Estimates for ideal, clean interfaces

compound & theory & work of interfacial separation [J m⁻²] \\
\hline
P21/c LaVO4(011) on I-42m Cu2ZnGeSe4(101) & surrogate r2SCAN+rVV10 & 0.6 \\
Cu$_{2}$ZnSnS$_{4}$(001)/SmSF(001) stack & surrogate r2SCAN+rVV10 & 0.73 \\